compound & symmetry & functional & remark & result \\
\hline
Sr$_2$V$_2$TeO$_9$ & P$\bar{1}$, No. 2 & ML-r²SCAN & - & transverse sound velocity 2.50 km/s \\
Ca$_2$TaSnH$_7$F$_6$ & P$\bar{1}$, No. 2 & ML-r²SCAN & - & electron density-of-states effective mass 6.3 m_e \\
V$_4$MnRu$_3$ & Pmmm, No. 47 & ML-r²SCAN & - & transverse sound velocity 3.37 km/s \\
La$_2$GeSe$_2$S$_2$ & Ama2, No. 40 & ML-r²SCAN+rVV10 & - & energy difference between the first and second conduction bands 0.47 eV \\
Hf6Pt5Al & Immm & ML-r²SCAN & - & reflectivity (550 nm) 52.9 % \\
RhScTl & P6$_3$/mmc, No. 194 & ML-r²SCAN & - & total DOS at the Fermi energy 0.595 per eV per atom \\
CaIr$_6$Si$_4$ & P$\bar{6}$m2, No. 187 & ML-r²SCAN & - & spectral position of the reflectivity minimum 568 nm \\
Ga$_7$AlSe$_{20}$ & Cm, No. 8 & ML-r²SCAN+rVV10 and r²SCAN & - & total infrared absorption intensity 3323 km/mol \\
KCr$_{15}$S$_{24}$(0 2 1) surface & P2, No. 3 & ML-r²SCAN+rVV10 & - & mean in-plane tensile surface stress 0.20 N/m \\
LuC glass (atomic ratio Lu:C = 69:31, density 2.417 g/cm³) & - & ML-r²SCAN+rVV10 & a learned potential made the glass & mean nearest-neighbour bond distance 2.576 Å \\
HfVFe$_2$Ni$_{10}$Pd & P2/m, No. 10 & ML-r²SCAN & - & transport spin polarisation 38 % \\
HfTaSi & P4/nmm, No. 129 & ML-r²SCAN & - & vibrational Helmholtz free energy at 600 K -131 meV/atom \\